Ge38Se56Te6 glass
functional: ML-r²SCAN+rVV10
remark: a learned potential made the glass
Young's modulus: 20.3 GPa